Estimates, from a fitted model

Columns: ML-estimated lattice parameter a [Å]; ML-estimated melting temperature [kelvins]; ML-estimated Debye temperature [kelvins]
Na2Ba2Sb2O (I4/mmm), 5.058, 1280, 205
KRb2MoH6 (Fm-3m), 9.72, 756, 220
cesium tetrathioarsenate (No. 114), 9.19, 914, 137
C9H6O12S4Zn4 (No. 160), 9.89, 608, 287
SmP12Pd4 (Im-3), 8.89, 1297, 396
RbTbCl3 (No. 221), 5.521, 1002, 182
SmSnRu (No. 216), 7.27, 1626, 254
RbZn4SbO7 (P63mc), 6.092, 1688, 382
CrAg1.98Cu0.02O3F2 (No. 157), 6.39, 687, 208
H2Li2IF3 (No. 88), 5.844, 461, 228
Sc5S6 (P-31c), 6.54, 2142, 465
La2Pt2O7 (No. 227), 10.12, 1953, 395
Mg6CdO8 (No. 225), 5.482, 2289, 703
ZrCo4 (No. 151), 6.69, 1680, 393
CeGa3 (No. 221), 4.481, 1468, 274
Si0.22Mn5B2P0.78 (No. 140), 5.622, 1686, 583